These calculated values have been blurred a little, so none is exact

According to approximate DFT-HSE06, the calcium–iron complex (Ca_{Ga}–Fe_{Ga}) in hexagonal GaN has a (+1/0) CTL above the VBM of 0.28 eV.
At the approximate DFT-HSE06 level, F on O's site next to a vacancy of O in MgO (Fm-3m) shows a (+2/+1) CTL above the VBM of 3.8 eV.
According to approximate DFT-HSE06, an aluminum–oxygen divacancy (v_{Al}–v_{O}) in α-Al2O3 (R-3c, rhombohedral) (remark: the host may rearrange around v_Al–v_O(-3)) has a (−2/−3) CTL above the VBM of 5.95 eV.
At the approximate DFT-HSE06 level, Sr on Hf's site next to Ti on Hf's site in HfO2 (Pca21) (remark: the host may rearrange around Sr_Hf–Ti_Hf(+1); the host may rearrange around Sr_Hf–Ti_Hf(0)) shows a (+1/0) CTL above the VBM of 0.61 eV.
According to approximate DFT-HSE06, the oxygen–fluorine complex (O_{F}–F_{i}) in cubic CaF2 (remark: O_F–F_i(-2) is lower with its parts further apart) has a (−1/−2) CTL above the VBM of 4.82 eV.
According to approximate DFT-HSE06, a substitutional oxygen impurity (O_{C}) in C (Fd-3m, cubic) has a (−1/−2) CTL above the VBM of 5 eV.
According to approximate DFT-HSE06, the lithium–tin complex (Li_{Zn}–Sn_{Ga}) in InGaZnO4 (P2/m, monoclinic) (ordered alloy) has a (+1/0) CTL above the VBM of 0.1 eV.
At the approximate DFT-HSE06 level, the aluminum–arsenic complex (Al_{Si}–As_{Si}) in low quartz (SiO2) shows a (0/−2) CTL above the VBM of 5.74 eV.